Surrogate-model predictions

[ML-predicted r²SCAN+rVV10] BaSb2O6(10-11) (P-31m) with a LuIr2(110) (Fd-3m) overlayer (remark: this method failed a lab check: work of separation): work per unit area to separate the interface into two free surfaces = 2.53 J/m²
[ML-predicted r²SCAN+rVV10] LaGaO3(100) (Pnma) with an YScO3(100) (Pnma) overlayer: work per unit area to separate the interface into two free surfaces = 3.06 J/m²